Values estimated by a neural network for known or invented materials (not calculations).

With ML-r2SCAN, we obtain for MgP2 [Pna21] (at 300 K) a heat capacity weighted anharmonic linewidth percent of frequency of 0.8. Calculations on CaNi2S4 [P21/m] (at 300 K) with ML-r2SCAN yield a heat capacity weighted anharmonic linewidth percent of frequency of 1.5. Calculations on Sn4O(PO4)2 [No. 14] (300 K) with ML-r2SCAN yield a heat capacity weighted anharmonic linewidth percent of frequency of 4.2. Calculations on MgGa2Se2S2 [No. 166] (300 K) with ML-r2SCAN+rVV10 yield a heat capacity weighted anharmonic linewidth percent of frequency of 1.0. Calculations on La4O4Se3 [Amm2] (at 300 K) with ML-r2SCAN yield a heat capacity weighted anharmonic linewidth percent of frequency of 1.8. Calculations on Na4Tb3GdF16 (sodium terbium gadolinium fluoride) [No. 44] (300 K) with ML-r2SCAN yield a heat capacity weighted anharmonic linewidth percent of frequency of 6.0. Calculations on CuNbO3F [No. 2] (300 K) with ML-r2SCAN yield a heat capacity weighted anharmonic linewidth percent of frequency of 2.0. With ML-r2SCAN+rVV10, we obtain for ordered Rb1.5Na0.5ThS3 [No. 12] (300 K) a heat capacity weighted anharmonic linewidth percent of frequency of 2.9. Calculations on HoAsO4 [No. 65] (300 K) with ML-r2SCAN yield a heat capacity weighted anharmonic linewidth percent of frequency of 1.8. Calculations on ErGa3Fe4O12 (erbium gallium iron oxide) [No. 204] (300 K) with ML-r2SCAN+U yield a heat capacity weighted anharmonic linewidth percent of frequency of 3.9. With ML-r2SCAN, we obtain for Sr7LiZn21BO30 [No. 31] (300 K) a heat capacity weighted anharmonic linewidth percent of frequency of 3.2. Calculations on InGa2ScS6 [C2/c] (at 300 K) with ML-r2SCAN yield a heat capacity weighted anharmonic linewidth percent of frequency of 3.1.